Surrogate-model predictions

[surrogate HSE06] tetragonal SrTiO3 (I4/mcm), As on Sr's site next to Mg on Sr's site: fixed-charge binding energy for As_Sr(+1) + Mg_Sr(0) → As_Sr–Mg_Sr(+1) = 0.15 eV
[ML-predicted HSE06] polar orthorhombic HfO2 (Pca21), first-neighbour pair formed by one Mo atom in place of a host Hf atom and Sc at a site normally held by Hf: E_B (neutral) = 2.74 eV